Estimated by a model fitted to DFT

compound & functional & remark & work of separation [J/m²] \\
\hline
ZrNi₃ (101̄0)/Si₃Ge (210) [diamond structure (310)] & ML-r2SCAN+rVV10 & this method failed a lab check: work of separation & 3.64 \\
Rh (001) in contact with FeB-structured HfSi (111) & ML-r2SCAN+rVV10 & this method has passed no lab check, and failed one on pairs that react & 5.12 \\
Ti (0001) in contact with MnP-structured PdSi (011) & ML-r2SCAN+rVV10 & this method has passed no lab check, and failed one on pairs that react & 3.96 \\
IrO₂ (101)/TiB (001) & ML-r2SCAN+rVV10 & - & 4.94 \\